Neural-network predictions for materials that may not exist (not first-principles results):

Calculations on Mg2Pt3O8 (space group C2/m) (temperature: 300) with ML-r²SCAN yield a direction-averaged phonon thermal conductivity of the isotopically pure crystal at 300 K from the Boltzmann transport equation with r2SCAN of 26.6 W m⁻¹ K⁻¹.

With ML-r²SCAN, we obtain for tetragonal Bi1 F4 (space group I41/amd, No. 141) a shear modulus of elasticity of 24.5 GPa.

Calculations on Pm incorporated on the Hf sublattice in zircon-type hafnium orthosilicate with ML-HSE06 (remark: further charges may be stable; 4f levels left out) yield a (−1/0) thermodynamic transition level above the valence band edge of 0.36 eV.

Calculations on CuAu(101) deposited on fluorite-type PbF2(110) with ML-r2SCAN+rVV10 with HSE06 band edges yield an Ec − EF at the interface of 2.61 eV.

Calculations on tetragonal In1 Ru4 Sc5 (space group P4/m, No. 83) with ML-r²SCAN yield a bulk modulus of 132 GPa.

Calculations on an AlSi/a-SiO2 gate stack with ML-r²SCAN (remark: a learned potential made the glass; this method failed a lab check) yield a gate electrode EWF of 3.93 eV.

Calculations on orthorhombic magnesium nitrate (space group Pca21, No. 29) with ML-r²SCAN yield a heat of formation of -0.92 eV/atom.

Calculations on a neutral vacant B site in tetragonal B12 Se2 Y3 (space group I4/mmm, No. 139) (under boron-rich conditions) with ML-r²SCAN yield a formation energy of 1.92 eV.

With ML-r²SCAN, we obtain for CsNa7At4O2 (space group Cmm2) (remark: without LO-TO splitting) a highest optical phonon frequency at Γ of 438 cm⁻¹.

Calculations on W(110) on Zr-ended CaZrO3(010) (orthorhombic perovskite structure) with ML-r2SCAN+rVV10 with HSE06 band edges yield an Ec − EF at the interface of 1.89 eV.

With ML-r2SCAN+rVV10, we obtain for Zr(0001) on Si2N2O(110) (sinoite structure) (remark: this method failed a lab check) a work of separation of 2.85 J m⁻².

With ML-r2SCAN+U+rVV10, we obtain for monoclinic Br2 Ni2 O8 Sr1 Te3 (space group P21/c, No. 14) a predicted energy gap of 3.29 eV.

With ML-HSE06, we obtain for PtFeSbO6 (space group P42nm) an optical dielectric constant of 5.69.

Calculations on interstitial Nb in BiNbO4 (space group I41/a) with ML-r2SCAN with HSE06 band edges (remark: further charges may be stable) yield a (0/+1) thermodynamic transition level above the valence band edge of 3.28 eV.

With ML-r2SCAN+rVV10, we obtain for Fm-3m LiF(100) on Fd-3m Mg2SnS4(110) (remark: this method failed a lab check) a work of separation of 0.25 J m⁻².

Calculations on Cl incorporated on the O sublattice in monoclinic Mg4 O9 V2 (space group P21, No. 4) with an ML model of the study of a defect (r2SCAN, against HSE06's band edges) (remark: further charges may be stable) yield a defect formation energy (DFE) with EF at the center of the band gap, under defect-favoring growth conditions of 0.84 eV.

With ML-r²SCAN, we obtain for an orthorhombic Pd13 V3(011) slab (space group Amm2, No. 38) a surface energy per unit area of 1.76 J m⁻².

Calculations on an orthorhombic Hf1 S5(010) slab (space group Cmcm, No. 63) with ML-r2SCAN+D4 yield a vacuum work function of 5.13 eV.

Calculations on amorphous Fe0.8B0.07C0.07Ni0.06 with ML-r²SCAN (remark: a learned potential made the glass) yield a material density of 7.52 g/cm³.

With ML-r²SCAN, we obtain for S in dilute solid solution in tetragonal tin (space group I41/amd, No. 141) a solution energy E_sol (elemental solute reference) of 0.02 eV.

With ML-HSE06, we obtain for a trigonal F6 Ni1 Sr2(0001) slab (space group P-3, No. 147) (from the bulk band edges) an ionization energy of 8.12 eV.

With ML-r2SCAN+rVV10, we obtain for hexagonal Be1 Zn15 (space group P-6m2, No. 187) a bulk modulus of 96 GPa.

Calculations on rhombohedral O13 Ti1 Zn12 (space group R3, No. 146) with ML-HSE06 yield a heat of formation of -1.62 eV/atom.

With ML-r2SCAN+rVV10, we obtain for triclinic Na2H7C7N4 (space group P-1, No. 2) a heat of formation of -0.13 eV/atom.

With ML-r²SCAN, we obtain for a triclinic B1 Ba1 O8 Ru1 Ti2(011) slab (space group P-1, No. 2) (from the bulk band edges) an ionization energy of 4.49 eV.

Calculations on amorphous S0.74Sb0.2Ge0.06 with ML-r2SCAN+D3 (remark: a learned potential made the glass) yield a predicted energy gap excluding band tails of 1.67 eV.

With ML-PBE0, we obtain for Nb on Zr's site in ZrO2 (space group P21/c) (remark: further charges may be stable) a (−1/0) thermodynamic transition level above the valence band edge of 4.66 eV.

With an ML model of the study of adsorption in HSE06 (starting from r2SCAN's structures), we obtain for a hexagonal Mo1 Tb2 Tl3(10-10) slab (space group P63/mmc, No. 194) a HSE06 adsorption energy of CO of -2.07 eV.

Calculations on amorphous Au65Zr28Si7 oxide with ML-r2SCAN+rVV10 (remark: a learned potential made the glass) yield an elastic modulus of 69 GPa.

Calculations on tetragonal Cu1 In3 La12 (space group P4/mmm, No. 123) with ML-r²SCAN yield a predicted energy gap of 0.00 eV.

Calculations on monoclinic C17H16ClNO (space group P21, No. 4) with ML-r2SCAN+rVV10 yield a predicted energy gap of 3.31 eV.

Calculations on the Si/Si0.25Ge0.625Sn0.125 interface on a (001) Si0.25Ge0.75 substrate with ML-HSE06 with spin–orbit coupling (remark: this method failed a lab check) yield a barrier height for electrons going from the first layer to the second layer of 0.66 eV.